{"formula": "ScTi3Si2Pt10Au6", "sg": "Cmc21", "xc": "ML-DFT-r2SCAN", "estimated Eg [eV]": 0.00}
{"formula": "K2Cu3P4O12F4", "sg": "P3m1", "xc": "ML-DFT-r2SCAN", "estimated Eg [eV]": 1.06}
{"formula": "Zr7TiO8Se8", "sg": "R3", "xc": "ML-DFT-r2SCAN", "estimated Eg [eV]": 1.34}
{"formula": "LaHfB4", "sg": "Cmmm", "xc": "ML-DFT-r2SCAN", "estimated Eg [eV]": 0.00}
{"formula": "LiBe2GaTe4", "sg": "P-42m", "xc": "ML-DFT-r2SCAN", "estimated Eg [eV]": 1.29}
{"formula": "LuHg3As3", "sg": "P42", "xc": "ML-DFT-r2SCAN", "estimated Eg [eV]": 0.00}
{"formula": "LaCeBr5", "sg": "P21/m", "xc": "ML-r²SCAN+rVV10", "estimated Eg [eV]": 0.13}
{"formula": "Ti2Pd2AlSb", "sg": "I-42d", "xc": "ML-DFT-r2SCAN", "estimated Eg [eV]": 0.59}
{"formula": "Y4RuGa6Ge6", "sg": "I4/mcm", "xc": "ML-DFT-r2SCAN", "estimated Eg [eV]": 0.00}
{"formula": "SmPt2Sc", "sg": "Cmmm", "xc": "ML-DFT (LDA)", "remark": "4f levels left out", "estimated Eg [eV]": 0.00}
{"formula": "NaSn4S5", "sg": "P-3m1", "xc": "ML-r²SCAN+rVV10", "estimated Eg [eV]": 0.00}
{"formula": "CuPdF4", "sg": "I4/mcm", "xc": "ML-DFT-r2SCAN", "estimated Eg [eV]": 0.88}
{"formula": "Y2CrS4", "sg": "Pca21", "xc": "ML-DFT-r2SCAN", "estimated Eg [eV]": 0.35}
{"formula": "Zr4GaBi2", "sg": "I4/mcm", "xc": "ML-DFT-r2SCAN", "estimated Eg [eV]": 0.00}
{"formula": "Sc4Sn2WO12", "sg": "C2", "xc": "ML-DFT-r2SCAN", "estimated Eg [eV]": 1.22}
{"formula": "CrIn2Ag9F19", "sg": "I41/amd", "xc": "ML-r²SCAN+U", "estimated Eg [eV]": 0.07}